Surrogate-model predictions

ML-predicted HSE06 predicts that the As_O-Ti_Ga associate in monoclinic Ga2O3 (remark: shallow levels aren't counted) has a transition level above valence band (+2/+1) of 2.06 eV.